compound; symmetry; method; result
P42/mnm SnO2(110) on P63mc CdBr2(0001) [4H polytype], fit 2; -; ML-r²SCAN+rVV10 with HSE06 band edges; conduction offset (film less substrate) -2.11 eV
FeRhAlAg; P4mm; ML-r²SCAN; states at the Fermi level 0.405 per eV per atom